Machine-learning estimates, not calculations

At the ML-HSE06 level, the Ca–Hf complex (Ca$_{Zn}$–Hf$_{In}$) in InGaZnO$_{4}$ (IGZO) (P2/m) (ordered alloy structure) shows an E$_{b}$ for Ca$_{Zn}^{0}$ + Hf$_{In}^{+}$ ⇌ (Ca$_{Zn}$-Hf$_{In}$)$^{+}$ (positive means attraction) of 0.13 eV.
At the ML-estimated HSE06 level, the C–F complex (C$_{B}$–F$_{i}$) in h-boron nitride shows an E$_{b}$ for E$_{F}$ at the VBM (positive means attraction) of -0.76 eV.
According to ML-HSE06, the Ta–vacancy complex (Ta$_{Zr}$–V$_{Zr}$) in ZrSiO$_{4}$ (zirconium silicate) (I4$_{1}$/amd) has an E$_{b}$ for Ta$_{Zr}^{+}$ + V$_{Zr}^{4-}$ ⇌ (Ta$_{Zr}$-V$_{Zr}$)$^{3-}$ (positive means attraction) of 1.33 eV.
According to estimated r2SCAN, Co$_{i}$ migration in cuprite cuprous oxide (singly positive) has a migration barrier of 0.62 eV.
At the ML-predicted r2SCAN level, N migration by the vacancy mechanism in Y3Al5O12 (Ia-3d) (garnet, on O's site, paired with a vacancy of O, charge +3) shows a migration barrier of 1.33 eV.
According to estimated HSE06, Fe on W's site next to I on Se's site in 2H-WSe2 (P63/mmc) has an E$_{b}$ for E$_{F}$ at midgap (positive means attraction) of 0.36 eV.
At the ML-estimated HSE06 level, Ag on Zn's site next to Sr on Zn's site in zinc-blende ZnS (F-43m) (remark: shallow levels aren't counted) shows a (-/0) charge transition level above the VBM of 0.67 eV.
According to ML-predicted HSE06, the Bi–Fe complex (Bi$_{C}$–Fe$_{i}$) in C (carbon) (Fd-3m) (remark: shallow levels aren't counted) has a (+/2+) charge transition level below the CBM of 3.71 eV.
At the ML-HSE06 level, Zr on Be's site next to interstitial N in wurtzite BeO (P63mc) (remark: shallow levels aren't counted) shows a (3-/2-) charge transition level above the VBM of 8.29 eV.
According to estimated HSE06, a pair made of a vacancy on the O sublattice and vanadium at an interstitial site in rutile tin dioxide (P4$_{2}$/mnm) has an E$_{b}$ for V$_{O}^{0}$ + vanadium$_{i}^{+}$ ⇌ (V$_{O}$-vanadium$_{i}$)$^{+}$ (positive means attraction) of 1.09 eV.
At the ML-HSE06 level, the Zn–H complex (Zn$_{Sn}$–H$_{i}$) in α-tin monoxide shows an E$_{b}$ for E$_{F}$ at the VBM (positive means attraction) of 0.24 eV.
At the ML-estimated HSE06 level, the Nb–vacancy complex (Nb$_{Si}$–V$_{Si}$) in sinoite (disilicon dinitride oxide) (remark: shallow levels aren't counted) shows a (-/0) charge transition level above the VBM of 2.16 eV.
At the ML-HSE06 level, a pair made of N at an interstitial site and vanadium at an interstitial site in Si (silicon) shows an E$_{b}$ for E$_{F}$ at the CBM (positive means attraction) of 2.13 eV.
According to ML-HSE06, Li on Si's site next to Mg on Si's site in α-quartz SiO2 (P3221) has an E$_{b}$ for Li$_{Si}^{0}$ + Mg$_{Si}^{0}$ ⇌ (Li$_{Si}$-Mg$_{Si}$)$^{0}$ (positive means attraction) of 3.93 eV.
According to estimated HSE06, the Sb–W complex (Sb$_{Ga}$–W$_{Ga}$) in GaAs (gallium arsenide) has an E$_{b}$ for neutral pair from neutral constituents (positive means attraction) of 0.71 eV.
According to ML-predicted HSE06, the La–Y complex (La$_{B}$–Y$_{B}$) in cubic boron arsenide (F-43m) has an E$_{b}$ for La$_{B}^{0}$ + Y$_{B}^{0}$ ⇌ (La$_{B}$-Y$_{B}$)$^{0}$ (positive means attraction) of 0.02 eV.
According to ML-r2SCAN, Cd$_{i}$ migration in 3C-silicon carbide (doubly positive) has a migration barrier of 2.05 eV.
According to surrogate HSE06, the W–Fe complex (W$_{In}$–Fe$_{i}$) in bixbyite indium oxide (Ia-3) (remark: shallow levels aren't counted) has a (3+/4+) charge transition level above the VBM of 1.24 eV.
At the ML-predicted HSE06 level, the Ca–vacancy complex (Ca$_{Mo}$–V$_{Mo}$) in molybdenite (molybdenum disulfide) (P6$_{3}$/mmc) shows an E$_{b}$ for Ca$_{Mo}^{0}$ + V$_{Mo}^{-}$ ⇌ (Ca$_{Mo}$-V$_{Mo}$)$^{-}$ (positive means attraction) of 2.24 eV.
At the estimated r2SCAN level, Fe$_{i}$ migration in monoclinic zirconia (singly positive) shows a migration barrier of 2.7 eV.
According to ML-predicted HSE06, the Be–Si complex (Be$_{Sr}$–Si$_{O}$) in antiferrodistortive strontium titanate has an E$_{b}$ for Be$_{Sr}^{0}$ + Si$_{O}^{0}$ ⇌ (Be$_{Sr}$-Si$_{O}$)$^{0}$ (positive means attraction) of 1.41 eV.
According to ML-HSE06, the Re–O complex (Re$_{La}$–O$_{i}$) in hexagonal lanthanum oxide has an E$_{b}$ for Re$_{La}^{2+}$ + O$_{i}^{0}$ ⇌ (Re$_{La}$-O$_{i}$)$^{2+}$ (positive means attraction) of 0.61 eV.
At the estimated HSE06 level, B on Al's site next to interstitial Li in wurtzite AlN (P63mc) shows an E$_{b}$ for E$_{F}$ at the VBM (positive means attraction) of 0.01 eV.
According to ML-estimated HSE06, the Ni–O complex (Ni$_{i}$–O$_{i}$) in AlAs (aluminum arsenide) has an E$_{b}$ for E$_{F}$ at midgap (positive means attraction) of 0.33 eV.
According to estimated HSE06, the Hf–vacancy complex (Hf$_{Ga}$–V$_{N}$) in GaN (gallium nitride) (remark: shallow levels aren't counted) has a (0/+) charge transition level below the CBM of 0.79 eV.
According to ML-HSE06, the C–Co complex (C$_{La}$–Co$_{i}$) in rhombohedral perovskite lanthanum aluminate (remark: shallow levels aren't counted) has a (3+/4+) charge transition level below the CBM of 4.12 eV.
At the ML-estimated HSE06 level, the Co–Ni complex (Co$_{i}$–Ni$_{i}$) in β-gallium oxide shows an E$_{b}$ for Co$_{i}^{2+}$ + Ni$_{i}^{+}$ ⇌ (Co$_{i}$-Ni$_{i}$)$^{3+}$ (positive means attraction) of -0.68 eV.
At the estimated HSE06 level, the F–La complex (F$_{O}$–La$_{Sc}$) in bixbyite scandium oxide (remark: shallow levels aren't counted) shows a (-/+) charge transition level above the VBM of 5.13 eV.
According to surrogate HSE06, Cl migration by the interstitial mechanism in WS2 (P63/mmc) (bulk 2H, charge +1) has a migration barrier of 0.95 eV.
According to ML-estimated HSE06, the F–O complex (F$_{i}$–O$_{i}$) in alpha-alumina (R-3c) has an E$_{b}$ for F$_{i}^{+}$ + O$_{i}^{+}$ ⇌ (F$_{i}$-O$_{i}$)$^{2+}$ (positive means attraction) of 0.41 eV.
According to ML-HSE06, the Se–vacancy complex (Se$_{O}$–V$_{Hf}$) in HfO$_{2}$ (hafnium oxide) (Pca2$_{1}$) has an E$_{b}$ for Se$_{O}^{2+}$ + V$_{Hf}^{0}$ ⇌ (Se$_{O}$-V$_{Hf}$)$^{2+}$ (positive means attraction) of 6.12 eV.
According to ML-HSE06, B on In's site next to interstitial vanadium (V, which isn't a vacancy) in zinc-blende InP (F-43m) (remark: shallow levels aren't counted) has a (0/+) charge transition level above the VBM of 1.27 eV.